Surrogate-model predictions

| Crystal | Case | Method | Remark | (0/-) acceptor level above the valence band [eV] |
|---|---|---|---|---|
| ferroelectric orthorhombic HfO<sub>2</sub> | In incorporated on the Hf sublattice paired with a C interstitial defect | ML-estimated DFT-HSE06 | shallow levels aren't counted | 3.39 |